Within ML-r2SCAN, a (001) slab of Ta$_{6}$Mo$_{3}$Ir (space group Pbcm) is found to have a work function φ of 4.64 eV.

Ga at infinite dilution in Ti (space group P6$_{3}$/mmc) was studied in ML-r2SCAN, where its solution energy referenced to the solute's elemental chemical potential equals -1.15 eV.